Estimates for ideal, clean interfaces

ML-r2SCAN+rVV10 predicts that Ta2N(0001) (P-31m) on TiSb2(112) (I4/mcm) has a work of interfacial separation of 3.8 J/m2. ML-r2SCAN+rVV10 gives Re(10-10) (P63/mmc) on Ga(100) (Cmce) a work of interfacial separation of 3.5 J/m2. ML-r2SCAN+rVV10 gives LaS(100) (Fm-3m) on Cu2O(110) (Pn-3m) (remark: this method failed a lab check: work of separation) a work of interfacial separation of 1.9 J/m2. ML-r2SCAN+rVV10 gives Li2ZrF6(10-10) (P-31m) on BP(110) (F-43m) a work of interfacial separation of 0.3 J/m2. ML-r2SCAN+rVV10 predicts that TiAlN2(110) (P4/mmm) [rock salt (100)] on PtAl(110) (P213) has a work of interfacial separation of 1.9 J/m2. ML-r2SCAN+rVV10 gives the V(110)–LaPO4(001) interface (remark: this method failed a lab check: a work of adhesion's change between two substrates) a work of separation (WoS) of 1.4 J/m2. ML-r2SCAN+rVV10 gives InTe(111) (Fm-3m) on Pd4Se(001) (P-421c) a work of interfacial separation of 2.6 J/m2. ML-r2SCAN+rVV10 gives P2/c GdTaO4(001) on Pm-3m LaAlO3(100) a work of interfacial separation of 2.4 J/m2. ML-r2SCAN+rVV10 gives PdSb2(100) (Pa-3) on KCl(100) (Fm-3m) (remark: this method failed a lab check: work of separation) a work of interfacial separation of 0.2 J/m2. ML-r2SCAN+rVV10 gives the La(001)–C-terminated WC(0001) interface (remark: this method has passed no lab check, and failed one on pairs that react) a work of separation (WoS) of 5.3 J/m2. ML-r2SCAN+rVV10 predicts that Be(0001) on TiN(001) (rock salt structure) (remark: this method has passed no lab check, and failed one on pairs that react) has a work of separation (WoS) of 1.7 J/m2. ML-r2SCAN+rVV10 predicts that Nb5Te4(110) (I4/m) on CsBr(110) (Pm-3m) (remark: this method failed a lab check: work of separation) has a work of interfacial separation of 0.3 J/m2. ML-r2SCAN+rVV10 gives P-4m2 InGaAs2(100) [zincblende (110)] on P31c Ge3N4(10-10) a work of interfacial separation of 1.6 J/m2. ML-r2SCAN+rVV10 gives Tl(0001) on Cu2O(111) (cuprite structure) (remark: this method failed a lab check: a work of adhesion's change between two substrates) a work of separation (WoS) of 1.2 J/m2. ML-r2SCAN+rVV10 gives the Au(111)–ZrSi(210) interface (remark: this method has passed no lab check, and failed one on pairs that react) a work of separation (WoS) of 2.5 J/m2. ML-r2SCAN+rVV10 predicts that InAs(110) (F-43m) on FeGa3(101) (P42/mnm) has a work of interfacial separation of 1.9 J/m2. ML-r2SCAN+rVV10 gives YPd3(111) (Pm-3m) on Ag3Sn(100) (Pmmn) a work of interfacial separation of 2.7 J/m2. ML-r2SCAN+rVV10 gives the Y(0001)–Ru-terminated RuSi(111) interface (remark: this method has passed no lab check, and failed one on pairs that react) a work of separation (WoS) of 3.9 J/m2. ML-r2SCAN+rVV10 predicts that Sb(01-15) (R-3m) on HoTe(100) (Fm-3m) has a work of interfacial separation of 0.8 J/m2. ML-r2SCAN+rVV10 predicts that Ti5Se4(100) (I4/m) on MoO2(100) (P42/mnm) has a work of interfacial separation of 1.8 J/m2. ML-r2SCAN+rVV10 gives PtSi(011) (Pnma) on NaErS2(0001) (R-3m) (remark: this method failed a lab check: work of separation) a work of interfacial separation of 0.6 J/m2. ML-r2SCAN+rVV10 gives Mg(10-11) (P63/mmc) on Er(0001) (P63/mmc) a work of interfacial separation of 2 J/m2. ML-r2SCAN+rVV10 predicts that Pnma HfSi(210) on Pm-3m TmAu(100) has a work of interfacial separation of 2.7 J/m2. ML-r2SCAN+rVV10 gives P63/mmc WB2(0001) on I4/mmm Ca4As2O(103) (remark: this method failed a lab check: work of separation) a work of interfacial separation of 2.5 J/m2.